# Output of a DFT surrogate (not simulated directly)

Calculations on a-Ta-Ge (41 at.% Ge, balance Ta) with ML-r2SCAN with HSE06's shift (remark: a learned potential made the glass; this method failed a lab check) yield a predicted Tauc gap energy E_T of 2.67 eV.
Calculations on a-In-Al-S (36 at.% Al and 19 at.% S, balance In) with ML-r2SCAN with HSE06's shift (remark: a learned potential made the glass; this method failed a lab check) yield a predicted Tauc gap energy E_T of 1.10 eV.
With ML-r2SCAN with HSE06's shift, we obtain for amorphous Ge42As33B25 (remark: a learned potential made the glass; this method failed a lab check) a predicted Tauc gap energy E_T of 1.02 eV.
With ML-r2SCAN with HSE06's shift, we obtain for amorphous Co52Al36P12 oxide (remark: a learned potential made the glass; this method failed a lab check) a predicted Tauc gap energy E_T of 4.21 eV.
Calculations on a-Hf33.5Si3.1Zr1.9O30.8N30.8 with ML-r2SCAN with HSE06's shift (remark: a learned potential made the glass; this method failed a lab check) yield a predicted Tauc gap energy E_T of 3.28 eV.
With ML-r2SCAN with HSE06's shift, we obtain for amorphous La37Al33Zr30 oxide (remark: a learned potential made the glass; this method failed a lab check) a predicted Tauc gap energy E_T of 5.45 eV.
Calculations on a-Se-S-Ga (40 at.% S and 14 at.% Ga, balance Se) with ML-r2SCAN with HSE06's shift (remark: a learned potential made the glass; this method failed a lab check) yield a predicted Tauc gap energy E_T of 1.46 eV.
Calculations on amorphous Hf63Al25Ba12 oxynitride with 34% N with ML-r2SCAN with HSE06's shift (remark: a learned potential made the glass; this method failed a lab check) yield a predicted Tauc gap energy E_T of 3.70 eV.
Calculations on amorphous aluminum silicon lanthanum oxide (Al0.62Si0.22La0.16O1.61) with ML-r2SCAN with HSE06's shift (remark: a learned potential made the glass; this method failed a lab check) yield a predicted Tauc gap energy E_T of 6.46 eV.
Calculations on Zr-Sb-Sc metallic glass (31 at.% Sb and 20 at.% Sc, balance Zr) with ML-r2SCAN with HSE06's shift (remark: a learned potential made the glass; this method failed a lab check) yield a predicted Tauc gap energy E_T of 2.56 eV.
Calculations on a-Se-Nb-Te-Si (29 at.% Nb, 22 at.% Te and 11 at.% Si, balance Se) with ML-r2SCAN with HSE06's shift (remark: a learned potential made the glass; this method failed a lab check) yield a predicted Tauc gap energy E_T of 1.51 eV.
With ML-r2SCAN with HSE06's shift, we obtain for amorphous silicon yttrium oxide (Si0.59Y0.41O1.795) (remark: a learned potential made the glass; this method failed a lab check) a predicted Tauc gap energy E_T of 6.42 eV.
With ML-r2SCAN with HSE06's shift, we obtain for amorphous barium zinc lanthanum indium oxide (Ba0.41Zn0.26La0.2In0.13O1.165) (remark: a learned potential made the glass; this method failed a lab check) a predicted Tauc gap energy E_T of 3.56 eV.
With ML-r2SCAN with HSE06's shift, we obtain for amorphous tantalum hafnium lanthanum oxide (Ta0.7Hf0.24La0.06O2.32) (remark: a learned potential made the glass; this method failed a lab check) a predicted Tauc gap energy E_T of 4.77 eV.
With ML-r2SCAN with HSE06's shift, we obtain for amorphous silicon boron scandium oxide (Si0.4B0.32Sc0.28O1.7) (remark: a learned potential made the glass; this method failed a lab check) a predicted Tauc gap energy E_T of 6.19 eV.
With ML-r2SCAN with HSE06's shift, we obtain for amorphous titanium zirconium lanthanum oxide (Ti0.46Zr0.36La0.18O1.91) (remark: a learned potential made the glass; this method failed a lab check) a predicted Tauc gap energy E_T of 4.35 eV.